Estimates, from a fitted model

# ML-estimated band gap [eV]; ML-estimated ΔH_f [eV atom⁻¹]; ML-estimated optical dielectric constant; ML-estimated polycrystalline bulk modulus [gigapascals]; ML-estimated total thermal conductivity [W/(m K)]
KBNi2O3F2 4.0, -2.2, 2.59, 66, 3.79
Na2VAsO6 3.1, -2.1, 3.03, 42.6, 2.59
CaCo₂O₅ 1.0, -1.7, 6.1, 109, 5.5
H₀.₀₆Na₀.₉₄Si₂N₃ 5.5, -1.2, 3.77, 184, 13.8
Cs₄Ni₃Hg₃S₈ 1.8, -0.76, 4.97, 22.6, 0.65
AgZn₂InSe₄ 1.4, -0.64, 6.5, 53, 1.80
Rb₃Nb₂S₀.₂As₀.₈Se₁₁ 1.5, -0.80, 6.1, 18.7, 0.62
B₀.₁Ga₀.₉As 1.4, -0.36, 11.1, 80, 8.9